Neural-network predictions for possibly hypothetical materials (not simulated directly).

formula	symmetry	case	functional	lattice contribution to thermal conductivity in the isotopically pure limit [W/(m·K)]
cobalt orthogermanate (Co2GeO4)	No. 62	at 300 K	ML-r2SCAN+U	6.9